Properties of C4Na2O2NSI
ML-estimated volume per atom: 19.25 Å³/atom

Properties of Mg0.96Ga0.04CO3
ML-estimated bulk modulus: 104 GPa

Properties of Cu3C
ML-estimated linear thermal expansion coefficient: 9.6 10⁻⁶ K⁻¹

Properties of Tb4Te4PdO12
ML-estimated band gap energy: 1.86 eV

Properties of SrSnN2
ML-estimated band gap energy: 1.41 eV

Properties of CoTe2Br
ML-estimated highest zone-centre phonon frequency: 29 meV

Properties of KNa3SO5
ML-estimated refractive index: 1.5

Properties of NaTm2Ti2H3O9
ML-estimated band gap energy: 3.46 eV